rhombohedral Ir-Cu compound Ir₂Cu₃ in R3̄m | ML-r2SCAN meta-GGA | electrical resistivity at 300 K: 8 μΩ-cm
hexagonal Ba₃HfSi₄Hg₅Ge₆ in P6̄m2 | ML-r2SCAN meta-GGA | shear modulus: 25 GPa
La2Ti3Al4Ga in P-4 | ML-r2SCAN meta-GGA | predicted energy gap: 0.0 eV
InBi on CdSe(0001) | ML-r2SCAN meta-GGA | interfacial energy σ: 0.1 J m-2
trigonal cobalt telluride CoTe₂ (101̄0) surface in P3̄m1 | ML-r2SCAN+rVV10 | surface formation energy: 0.7 J m-2
orthorhombic Ag₂SiTe₂Se in I222 | ML-r2SCAN and r2SCAN+rVV10 | static dielectric constant κ: 12
cubic Ca-La-Pd-Ag compound CaLaPdAg in F4̄3m | ML-r2SCAN meta-GGA | predicted energy gap: 0.0 eV
orthorhombic cerium thorium nitride CeTh₂N₄ in Pbam | ML-HSEsol | ΔEf: -1.7 eV atom⁻¹